Surrogate-model predictions (not first-principles results):

non-crystalline SrO-La2O3 (molar ratio 88.9:11.1) by ML-r2SCAN+rVV10 (remark: a learned potential made the glass) => material density 4.7 g/cm³
a-Se₀.₄₇S₀.₃₉Ta₀.₁₄ by ML-r2SCAN+rVV10 (remark: a learned potential made the glass) => material density 4.1 g/cm³
a-Al₀.₄₆Ba₀.₂₈Hf₀.₂₆O₁.₄₉ by ML-r2SCAN+rVV10 (remark: a learned potential made the glass) => material density 5.4 g/cm³
amorphous Al61Hf24N15 oxide by ML-r2SCAN+rVV10 (remark: a learned potential made the glass) => material density 5.3 g/cm³
a-Te₀.₅₄P₀.₄Ge₀.₀₆ by ML-r2SCAN+rVV10 (remark: a learned potential made the glass) => material density 4.8 g/cm³
Co₀.₇₈B₀.₁Fe₀.₀₆Zr₀.₀₆ amorphous alloy by ML-DFT (r2SCAN) (remark: a learned potential made the glass) => material density 8.4 g/cm³
a-Ga₀.₆₁Te₀.₂₆Se₀.₁₃ by ML-r2SCAN+rVV10 (remark: a learned potential made the glass) => material density 5.3 g/cm³
a-Zr₀.₇₃Ta₀.₂₇O₂.₁₃ by ML-r2SCAN+rVV10 (remark: a learned potential made the glass) => material density 6.3 g/cm³
a-B₀.₆₅Si₀.₃P₀.₀₅O₁.₇ by ML-r2SCAN+rVV10 (remark: a learned potential made the glass) => material density 2.0 g/cm³
amorphous As14P22Se64 by ML-r2SCAN+rVV10 (remark: a learned potential made the glass) => material density 4.0 g/cm³
amorphous Ge36Sb24Te40 by ML-r2SCAN+rVV10 (remark: a learned potential made the glass) => material density 5.7 g/cm³
In-As amorphous alloy (25 at.% As, balance In) by ML-r2SCAN+rVV10 (remark: a learned potential made the glass) => material density 6.6 g/cm³
amorphous Sb18Ge44S38 by ML-r2SCAN+rVV10 (remark: a learned potential made the glass) => material density 4.3 g/cm³
non-crystalline S33Ta29Se21Y17 by ML-r2SCAN+rVV10 (remark: a learned potential made the glass) => material density 7.4 g/cm³
Ti₀.₇₂Zr₀.₁₈Ir₀.₁ amorphous alloy by ML-DFT (r2SCAN) (remark: a learned potential made the glass) => material density 6.5 g/cm³
a-La₀.₆₈Zr₀.₂Hf₀.₁₂O₁.₆₆ by ML-r2SCAN+rVV10 (remark: a learned potential made the glass) => material density 6.5 g/cm³
Mo₀.₄₉P₀.₃₉Ir₀.₁₂ amorphous alloy by ML-DFT (r2SCAN) (remark: a learned potential made the glass) => material density 9.2 g/cm³
a-InSnZnOx (In:Sn:Zn = 61:21:18) by ML-r2SCAN+rVV10 (remark: a learned potential made the glass) => material density 6.7 g/cm³
a-Ti₀.₇₅Zr₀.₂₅Ox by ML-r2SCAN+rVV10 (remark: a learned potential made the glass) => material density 4.4 g/cm³
amorphous Si54Cu42Y4 oxynitride with 50% N by ML-r2SCAN+rVV10 (remark: a learned potential made the glass) => material density 3.8 g/cm³
amorphous potassium scandium hafnium silicon oxynitride (Sc/(K+Sc+Hf+Si) = 0.28, Hf/(K+Sc+Hf+Si) = 0.25, Si/(K+Sc+Hf+Si) = 0.17, N/(N+O) = 0.5) by ML-r2SCAN+rVV10 (remark: a learned potential made the glass) => material density 5.1 g/cm³
a-S₀.₄₈Ge₀.₃₅Te₀.₁₇ by ML-r2SCAN+rVV10 (remark: a learned potential made the glass) => material density 3.6 g/cm³
amorphous silicon zirconium oxynitride (Zr/(Si+Zr) = 0.27, N/(N+O) = 0.36) by ML-r2SCAN+rVV10 (remark: a learned potential made the glass) => material density 3.4 g/cm³
a-Te₀.₄₅Se₀.₃₇Ge₀.₁₈ by ML-r2SCAN+rVV10 (remark: a learned potential made the glass) => material density 4.9 g/cm³
a-Se₀.₅₆As₀.₁₉Sb₀.₁₇Ge₀.₀₈ by ML-r2SCAN+rVV10 (remark: a learned potential made the glass) => material density 4.7 g/cm³
amorphous Hf77Ta23 oxide by ML-r2SCAN+rVV10 (remark: a learned potential made the glass) => material density 9.2 g/cm³
a-Si₀.₅₃Bi₀.₄₇O₁.₇₇ by ML-r2SCAN+rVV10 (remark: a learned potential made the glass) => material density 5.7 g/cm³
amorphous Sn46In33Mo21 oxide by ML-r2SCAN+rVV10 (remark: a learned potential made the glass) => material density 6.5 g/cm³
amorphous Ti31Te48P21 by ML-r2SCAN+rVV10 (remark: a learned potential made the glass) => material density 4.9 g/cm³
amorphous Ni55B35Co10 by ML-DFT (r2SCAN) (remark: a learned potential made the glass) => material density 7.9 g/cm³
amorphous germanium barium oxynitride (Ba/(Ge+Ba) = 0.2, N/(N+O) = 0.5) by ML-r2SCAN+rVV10 (remark: a learned potential made the glass) => material density 4.9 g/cm³
a-Ge₀.₆₄Te₀.₃₁Se₀.₀₅ by ML-r2SCAN+rVV10 (remark: a learned potential made the glass) => material density 5.4 g/cm³